Machine-learning estimates for real and hypothetical materials (not calculations):

formula  space group  case  method  result
Li₂ZnNb₂O₇  C2/c  (001)-oriented surface  ML-r²SCAN  isotropic part of the surface stress tensor (positive for tension) 0.46 N/m
Rb₂LiAlP₂  Ibam  -  ML-r²SCAN+rVV10 shifted to the HSE06 gap  direct absorption coefficient at 589 nm 0.0 per μm